crystal; symmetry; case; functional; remark; result
amorphous Ti44Ta28Nb18Se10 oxide; -; -; ML-r²SCAN+rVV10; a learned potential made the glass; density 5.25 g/cm³
beta-tungsten; -; Cu as a dilute alloying solute; ML-r²SCAN; -; heat of solution from its element 1.23 eV
SiAs2S6 bilayer; -; -; ML-r²SCAN+rVV10; this method failed a lab check; work of separation 0.258 J/m²
(10-12)-oriented Sc4C2BiS surface; P-6m2; -; ML-r²SCAN; -; work function 3.12 eV